Estimated by a model fitted to DFT

- rhombohedral Ni3Se2 (10-11)/rhombohedral NiS (11-20): ML-predicted r2SCAN+rVV10 work of separation 1 J/m²
- Fm-3m Mg2Si(110) on Cmce Ba5Sb4(201): ML-predicted r2SCAN+rVV10 work of separation 1.1 J/m²
- tetragonal TiAlN2 (110) [rock salt (100)]/hexagonal LaCu2 (10-11): ML-predicted r2SCAN+rVV10 work of separation 1.5 J/m²
- Fm-3m ZrN(100) on Pm-3n Nb3Pt(100): ML-predicted r2SCAN+rVV10 work of separation 3.1 J/m²
- I4/mcm Ta2Ni(110) on Pm-3m LuPd(110): ML-predicted r2SCAN+rVV10 work of separation 3.5 J/m²
- AuCu3-type TmIn3 (100)/fcc Rh (111): ML-predicted r2SCAN+rVV10 work of separation 3.7 J/m²
- P-3m1 Sb2Te(0001) on Pm-3m Cu3Au(100): ML-predicted r2SCAN+rVV10 work of separation 1.5 J/m²
- Pm-3m YB6(111) on Fddd Ag2SeO4(001): ML-predicted r2SCAN+rVV10 (remark: this method failed a lab check: work of separation) work of separation 1.7 J/m²
- hexagonal Zr (0001)/hexagonal Re (10-10): ML-predicted r2SCAN+rVV10 work of separation 5.1 J/m²
- monoclinic HfZrO4 (001) [ferroelectric hafnia (100)]/HfO2 (001) [Pbca]: ML-predicted r2SCAN+rVV10 work of separation 3.9 J/m²
- Cu (001)/rock salt-type KCl (110) interface: ML-predicted r2SCAN+rVV10 (remark: this method failed a lab check: a work of adhesion's change between two substrates) work of separation 0.5 J/m²
- I4/m Ta4N5(100) on Pnma LaAsTe(101): ML-predicted r2SCAN+rVV10 (remark: this method failed a lab check: work of separation) work of separation 1.4 J/m²
- fcc Pd (110)/cubic LaSb (100): ML-predicted r2SCAN+rVV10 work of separation 2.7 J/m²
- hexagonal Ru (10-10)/cubic Sc3InN (111): ML-predicted r2SCAN+rVV10 work of separation 4.8 J/m²
- trigonal TiTe2 (0001)/hexagonal AuSn (0001): ML-predicted r2SCAN+rVV10 work of separation 0.9 J/m²
- fcc Al (100)/α-Po (100): ML-predicted r2SCAN+rVV10 work of separation 0.8 J/m²